compound; symmetry; system; functional; remark; result
1L-PdSe2/Re(0001) interface; -; -; ML-r²SCAN+rVV10; -; unrelaxed work of separation 4.02 J/m²
a-Si–Ca–O–N (24.5 at.% Si, 14.4 at.% Ca, 56.9 at.% O and 4.3 at.% N); -; -; ML-r²SCAN+rVV10; a learned potential made the glass; Young's modulus 76 GPa
trigonal Pb3Ga3Ge2SbO14; #150; -; ML-r²SCAN; -; formation energy -1.77 eV/atom
PbZrO3–KTaxNb1−xO3 (x = 0.5) heterointerface (substrate: BaZrO3(001)); -; -; an ML model of a dielectric-dependent hybrid + SOC; this method failed a lab check; hole barrier from the first layer into the second 0.44 eV
film of Cu2ZnSnSe4(100) (I-4) on TmN(100) (Fm-3m); -; -; ML-r²SCAN+rVV10 with HSE06 band edges; 4f levels left out; valence offset (film less substrate) -0.20 eV
a-In–Sn–W–La–O (26.1 at.% In, 7.1 at.% Sn, 2.2 at.% W, 1.9 at.% La and 62.8 at.% O); -; -; ML-r²SCAN+rVV10; a learned potential made the glass; Young's modulus 105 GPa
monoclinic Ag2CuZnF6; #14; -; ML-HSE; -; electronic permittivity 2.74
monoclinic Ca3Ga2P4; #15; Ca vacancy migration, ion charge: 1, path: the easiest; ML-HSE06 on a learned potential's paths; -; migration barrier 0.92 eV
largely disordered CrZr gate on amorphous ZrO2; -; -; ML-r²SCAN; "a learned potential made the glass; this method failed a lab check"; effective work function 3.58 eV
Mg3La deposited on Si(001); -; -; ML-r²SCAN with HSE06 band edges; this method failed a lab check; electron barrier 0.16 eV
Co(0001)/GaN(10−10) (wurtzite type) interface; -; -; ML-r²SCAN+rVV10; this method failed a lab check; work of separation 2.28 J/m²
a-SiO2/TmO_x/a-HfO2 (3.6×10¹⁴ Tm atoms/cm² in the interlayer); -; -; ML-r²SCAN; "a learned potential made the glass; this method failed a lab check; the HfO2 is largely crystalline"; threshold shift -0.244 V
C14H20N2NiO8Se2; P-1; -; ML-HSE; -; predicted band gap 3.55 eV
Ba2RaSn3Au6S12; C2; Au on Sn's site; ML-r²SCAN with HSE06 band edges; further charges may be stable; transition level above valence band (+1/0) 0.23 eV
crystalline Nb3TiC4 on amorphous HfO2 with 2 O/nm² between them; -; -; ML-r²SCAN; "a learned potential made the glass; this method failed a lab check"; effective work function 5.13 eV
tetragonal YbCuAs2(102) surface; #129; -; ML-r²SCAN; -; work function 4.11 eV
Sb(0001) (R-3m) contact to BiInO3(100) (Pna2_1), lattice match 3; -; -; ML-r²SCAN+rVV10 with HSE06 band edges; this method failed a lab check; electron barrier 1.31 eV
CaMg2Sb2(0001) (P-3m1) covered by MgI2(0001) (P-3m1), lattice match 2; -; -; ML-r²SCAN+rVV10; this method failed a lab check; work of separation 0.23 J/m²
a-GeSiAsS (atomic ratio Ge:Si:As:S = 8:13:43:36); -; -; an ML model of a learned potential; -; density 3.15 g/cm³
film of Rb2S(111) (Fm-3m) on Cu2ZnSnS4(100) (I-4); -; -; ML-r²SCAN+rVV10 with HSE06 band edges; -; valence offset (film less substrate) 0.79 eV
CsAu3Se2; P-3m1; (01-13) surface; ML-RPBE; -; adsorption energy of H by RPBE 0.96 eV
monoclinic LiBaAlAs2(22-1) surface; #12; -; ML-r²SCAN; -; surface energy 0.55 J/m2
VN(100) (Fm-3m) contact to RuGa2(111) (Fddd); -; -; ML-r²SCAN+rVV10 with HSE06 band edges; this method failed a lab check; electron barrier 0.85 eV
Ti5CuAgSO8; P-1; (-211) surface; ML-r²SCAN; -; work function 3.91 eV
BaTiO3–Sr0.5Ca0.5Zr0.25Sn0.75O3 heterointerface (substrate: KTaO3(001)); -; -; an ML model of a dielectric-dependent hybrid + SOC; this method failed a lab check; hole barrier from the first layer into the second 1.00 eV
triclinic InAuCl6; #2; -; ML-r²SCAN+rVV10; -; predicted band gap 1.84 eV
orthorhombic Y4NiO8; #65; -; ML-r²SCAN+U; -; hole mass 2.18 m_e
PtSnO4; P2/m; -; ML-r²SCAN; -; electronic permittivity 6.58
tetragonal ZrAl2Si; #139; -; ML-r²SCAN; -; predicted band gap 0.00 eV
Rb2KWO3F3; Fmm2; -; ML-r²SCAN; -; mean electron effective mass 3.6 m_e
triclinic GdPaSn2V8O28; #2; -; ML-HSE; -; predicted band gap 4.13 eV
amorphous SiO2/HfO2 gate stack with 75% Ac–25% Ge oxide dipole layer; -; -; ML-r²SCAN; "a learned potential made the glass; this method failed a lab check; the HfO2 is largely crystalline"; threshold shift -0.531 V